| crystal | method | remark | Young's modulus [GPa] |
|---|---|---|---|
| amorphous 69.3ZrO₂–21.6Nb₂O₅–7.2Al₂O₃–2Ta₂O₅ (mol%) | ML-r2SCAN+rVV10 | a learned potential made the glass | 116 |
| amorphous C₄₁Mo₃₃H₂₆ (ρ = 2.221 g/cm³) | ML-r2SCAN+rVV10 | a learned potential made the glass | 222 |
| amorphous Ni₇₇Si₂₃ (ρ = 2.176 g/cm³) | ML-r2SCAN+rVV10 | a learned potential made the glass | 142 |
| amorphous Mo₄₇Cu₄₃Al₁₀ | ML-r²SCAN | a learned potential made the glass; the modulus is about 15% above a fully relaxed glass's | 137 |
| amorphous Y73Zr27 oxide | ML-r2SCAN+rVV10 | a learned potential made the glass | 120 |
| amorphous 74SnO₂–17MgO–9ZnO (mol%) | ML-r2SCAN+rVV10 | a learned potential made the glass | 127 |
| amorphous 60Al₂O₃–40Lu₂O₃ (mol%) | ML-r2SCAN+rVV10 | a learned potential made the glass | 130 |
| amorphous Ti₅₇Co₂₂Si₁₆H₅ (ρ = 2.748 g/cm³) | ML-r2SCAN+rVV10 | a learned potential made the glass | 169 |
| amorphous Si₀.₈Al₀.₁₅B₀.₀₅O₁.₆₈₁N₀.₁₄₆ | ML-r2SCAN+rVV10 | a learned potential made the glass | 80 |
| amorphous C₃₇Hf₆₃ (ρ = 2.539 g/cm³) | ML-r2SCAN+rVV10 | a learned potential made the glass | 183 |
| amorphous B58Mg42 oxide | ML-r2SCAN+rVV10 | a learned potential made the glass | 78 |
| amorphous Si₅₇C₄₃ (ρ = 2.458 g/cm³) | ML-r2SCAN+rVV10 | a learned potential made the glass | 188 |
| amorphous 90.5Nb₂O₅–9.5SiO₂ (mol%) | ML-r2SCAN+rVV10 | a learned potential made the glass | 63 |
| amorphous Al₀.₇₈Ti₀.₂₂O₀.₈₉₁N₀.₄₈ | ML-r2SCAN+rVV10 | a learned potential made the glass | 175 |
| amorphous W₈₂Cu₁₁Zr₇ | ML-r²SCAN | a learned potential made the glass; the modulus is about 15% above a fully relaxed glass's | 191 |
| amorphous In₃₀Ge₄₇Se₂₃ | ML-r2SCAN+rVV10 | a learned potential made the glass | 54 |